Properties predicted by machine learning.

Sc2NbRh3 (P4/mmm); ML-r²SCAN; DOS at the Fermi level 0.711 per eV per atom
MnAlP6Pt5 (P3m1); ML-r²SCAN; DOS at the Fermi level 0.273 per eV per atom